an ML model of a dielectric-dependent hybrid + SOC predicts that the interface of PbZrxGe1−xO3 (x = 0.25) with CaHfO3, (001) orientation, at the in-plane lattice constant of BaSnO3 (remark: this method failed a lab check) has a hole barrier from the first layer into the second of 1.05 eV.
ML-r²SCAN predicts that Y2SiO5 (C2/c) has a mean linear thermal expansion at 300 K of 5.6 ppm/K.